Output of a DFT surrogate for possibly hypothetical materials

Calculations on tetragonal Al2Ge3IrRu6 (space group I-4m2) with ML-DFT (r2SCAN) yield a g(EF) of 0.597 per eV per atom.

With ML-DFT (r2SCAN), we obtain for monoclinic Al5Mn (space group C2/m) a g(EF) of 0.391 per eV per atom.

With ML-DFT (r2SCAN), we obtain for tetragonal As6Au12Ca7Ge6Pt15 (space group P-4m2) a g(EF) of 0.344 per eV per atom.

With ML-DFT (r2SCAN), we obtain for cubic GaHfPd4 (space group F-43m) a g(EF) of 0.568 per eV per atom.

With ML-DFT (r2SCAN), we obtain for tetragonal InMo4Ta3 (space group P4/mmm) a g(EF) of 0.698 per eV per atom.

Calculations on orthorhombic CrIrRu2 (space group Ama2) with ML-DFT (r2SCAN) yield a g(EF) of 0.72 per eV per atom.

With ML-DFT (r2SCAN), we obtain for monoclinic Ba6IrSr (space group C2/c) a g(EF) of 0.76 per eV per atom.

Calculations on trigonal Al9Ga2Pt18Ti4Zn3 (space group P-31c) with ML-DFT (r2SCAN) yield a g(EF) of 0.353 per eV per atom.

With ML-DFT (r2SCAN), we obtain for Ni8Zn2Al (space group C2/m) a g(EF) of 0.80 per eV per atom.

Calculations on rhombohedral Ge4SiSn3 (space group R3m) with ML-DFT (r2SCAN) yield a g(EF) of 0.0124 per eV per atom.

Calculations on orthorhombic Al9Cr3Ga3Ir7La4 (space group Cmmm) with ML-DFT (r2SCAN) yield a g(EF) of 0.392 per eV per atom.

Calculations on orthorhombic Al2Au6In (space group Imm2) with ML-DFT (r2SCAN) yield a g(EF) of 0.261 per eV per atom.

With ML-DFT (r2SCAN), we obtain for monoclinic Ga5In5Pd2 (space group C2/m) a g(EF) of 0.341 per eV per atom.

Calculations on monoclinic CNiSb (space group Cm) with ML-r2SCAN+rVV10 yield a g(EF) of 0.242 per eV per atom.

With ML-DFT (r2SCAN), we obtain for orthorhombic Rh3Sn2 (space group Ibam) a g(EF) of 0.520 per eV per atom.

With ML-r2SCAN+rVV10, we obtain for orthorhombic Bi5Gd6In2O14P4 (space group Pmma) a g(EF) of 0.0552 per eV per atom.